# A fitted model's guesses for known or invented materials

Calculations on a C substitutional on O (CO) in orthorhombic Zn2BiO2N [No. 36] with ML-DFT-HSE06 (remark: further charges may be stable) yield a transition level above valence band (0/-1) of 1.54 eV. Calculations on a Cl substitutional on O (ClO) in monoclinic Ba2Cd(OH)6 [No. 14] with ML-DFT-HSE06 (remark: further charges may be stable) yield a transition level above valence band (0/-1) of 4.10 eV.